# Output of a DFT surrogate for real and hypothetical materials (not first-principles results)

Calculations on Y$_2$CuO$_4$Al$_3$ (space group P-4m2, tetragonal) with ML-r²SCAN yield a Re(ε) at 633 nm of -1.0. With ML-r²SCAN, we obtain for Ca$_3$CuPd (space group P2$_1$/m, monoclinic) a Re(ε) at 633 nm of -8.4. With ML-r2SCAN+rVV10, we obtain for La$_3$CSb (space group Pm-3m, cubic) a Re(ε) at 633 nm of 2.2. Calculations on BaCdSbP (space group I4/mmm) with ML-r2SCAN+rVV10 yield a Re(ε) at 633 nm of 5.6. Calculations on Ba2Ca6Ga3CoGe8 (space group Amm2) with ML-r²SCAN yield a Re(ε) at 633 nm of 7.3. Calculations on Hf$_4$SiVN$_2$ (space group P-6m2, hexagonal) with ML-r²SCAN yield a Re(ε) at 633 nm of 0.2. Calculations on Ba$_2$IrAu$_3$Sn$_4$ (space group P-4m2, tetragonal) with ML-r²SCAN yield a Re(ε) at 633 nm of -5.7. With ML-r²SCAN, we obtain for ScW$_3$Sn$_2$C$_2$ (space group P3m1, trigonal) a Re(ε) at 633 nm of -1.8. Calculations on GaTa3N4 (space group Pm-3m) with ML-r²SCAN yield a Re(ε) at 633 nm of -26.7. With ML-r²SCAN, we obtain for Mg$_3$Ni$_4$Ti (space group I4/mmm, tetragonal) a Re(ε) at 633 nm of -1.7. With ML-r²SCAN, we obtain for La$_2$AuRh$_3$Ge$_4$ (space group P-4m2, tetragonal) a Re(ε) at 633 nm of -3.1. Calculations on Pt$_2$HfCo (space group Cmcm, orthorhombic) with ML-r²SCAN yield a Re(ε) at 633 nm of 11.3.